Surrogate-model predictions.

amorphous Co₀.₆₂Fe₀.₂₅Si₀.₁₃ by ML-r2SCAN meta-GGA (remark: a learned potential made the glass) → density 7.99 g/cm³
amorphous Fe₀.₄₈B₀.₃₄Hf₀.₁₄Ga₀.₀₄ by ML-r2SCAN meta-GGA (remark: a learned potential made the glass) → density 8.84 g/cm³